Estimated by a model fitted to DFT

We ran ML-estimated r2SCAN+rVV10 on the ZrRu(110) (Pm-3m)/SrZrO$_{3}$(001) (Pnma) interface (remark: this method failed a lab check: work of separation) and found that its work of separation (WoS) is 2.38 J m-2. When P4/nmm CaHBr(001) on Fm-3m Li2O(111) is calculated with ML-estimated r2SCAN+rVV10, the work of separation (WoS) is 0.21 J m-2. We ran ML-estimated r2SCAN+rVV10 on the LuPd(100) (Pm-3m)/HfB$_{12}$(100) (Fm-3m) interface and found that its work of separation (WoS) is 4.31 J m-2. We ran ML-estimated r2SCAN+rVV10 on the CdSnP$_{2}$(110) (I-42d)/AgCuS(010) (Cmcm) interface and found that its work of separation (WoS) is 0.89 J m-2. When C2/m NbAs2(10-1) on P63/mmc TaS2(0001) is calculated with ML-estimated r2SCAN+rVV10, the work of separation (WoS) is 0.53 J m-2. We ran ML-estimated r2SCAN+rVV10 on the Ga$_{2}$O$_{3}$(100) (C2/m)/AlGaAs$_{2}$(100) (P-4m2) [zincblende (110)] interface and found that its work of separation (WoS) is 0.63 J m-2. When the Na$_{2}$HgO$_{2}$(001) (I4/mmm)/SnO$_{2}$(100) (P4$_{2}$/mnm) interface is calculated with ML-estimated r2SCAN+rVV10, the work of separation (WoS) is 0.39 J m-2. When the In(101) (I4/mmm)/Mo$_{2}$B(001) (I4/mcm) interface is calculated with ML-estimated r2SCAN+rVV10, the work of separation (WoS) is 2.93 J m-2. When Fd-3m Ge(100) on I-42d MgGeAs2(001) is calculated with ML-estimated r2SCAN+rVV10, the work of separation (WoS) is 1.45 J m-2. When the Zr$_{3}$AlN(001) (Cmcm)/WSe$_{2}$(0001) (P6$_{3}$/mmc) interface is calculated with ML-estimated r2SCAN+rVV10 (remark: this method failed a lab check: work of separation), the work of separation (WoS) is 1.1 J m-2. When the In(001) (I4/mmm)/Ir$_{3}$Si(001) (I4/mcm) interface is calculated with ML-estimated r2SCAN+rVV10, the work of separation (WoS) is 3.31 J m-2. We ran ML-estimated r2SCAN+rVV10 on the MoO$_{2}$(100) (P2$_{1}$/c)/SnO$_{2}$(101) (P4$_{2}$/mnm) interface (remark: this method failed a lab check: work of separation) and found that its work of separation (WoS) is 3.68 J m-2. We ran ML-estimated r2SCAN+rVV10 on Fm-3m Pb(110) on Pnma TlAgTe(001) (remark: this method failed a lab check: work of separation) and found that its work of separation (WoS) is 0.78 J m-2. When the W$_{2}$C(010) (Pbcn)/YSi(010) (Cmcm) interface is calculated with ML-estimated r2SCAN+rVV10, the work of separation (WoS) is 2.93 J m-2. We ran ML-estimated r2SCAN+rVV10 on the TmIn$_{3}$(100) (Pm-3m)/AlO$_{2}$H(100) (Pnma) interface (remark: this method failed a lab check: work of separation) and found that its work of separation (WoS) is 0.81 J m-2. When the ScB$_{12}$(111) (Fm-3m)/LaRu$_{2}$(111) (Fd-3m) interface is calculated with ML-estimated r2SCAN+rVV10, the work of separation (WoS) is 4.57 J m-2. We ran ML-estimated r2SCAN+rVV10 on Pm-3m HoMg(110) on Pmc21 AlGaN2(010) [wurtzite (10-10)] (remark: this method failed a lab check: work of separation) and found that its work of separation (WoS) is 2.77 J m-2. We ran ML-estimated r2SCAN+rVV10 on the LaSe(100) (Fm-3m)/CaMg$_{2}$As$_{2}$(10-11) (P-3m1) interface (remark: this method failed a lab check: work of separation) and found that its work of separation (WoS) is 0.88 J m-2. When the Co(100) (Fm-3m)/BaSnO$_{3}$(110) (Pm-3m) interface is calculated with ML-estimated r2SCAN+rVV10 (remark: this method failed a lab check: work of separation), the work of separation (WoS) is 2 J m-2. When the TiAl$_{3}$(001) (I4/mmm)/KBiS$_{2}$(11-20) (R-3m) interface is calculated with ML-estimated r2SCAN+rVV10 (remark: this method failed a lab check: work of separation), the work of separation (WoS) is 1.57 J m-2. We ran ML-estimated r2SCAN+rVV10 on the Sr$_{2}$Nb$_{5}$O$_{9}$(001) (P4/mmm)/Te(10-10) (P3$_{1}$21) interface (remark: this method failed a lab check: work of separation) and found that its work of separation (WoS) is 1.03 J m-2. We ran ML-estimated r2SCAN+rVV10 on the Ta$_{5}$Ge$_{3}$(110) (I4/mcm)/TbMg(100) (Pm-3m) interface and found that its work of separation (WoS) is 3.26 J m-2. We ran ML-estimated r2SCAN+rVV10 on the NbRu(101) (P4/mmm)/ZrNi$_{3}$(0001) (P6$_{3}$/mmc) interface and found that its work of separation (WoS) is 4.57 J m-2. We ran ML-estimated r2SCAN+rVV10 on the Ir$_{2}$P(100) (Fm-3m)/NdCd(111) (Pm-3m) interface and found that its work of separation (WoS) is 4.24 J m-2.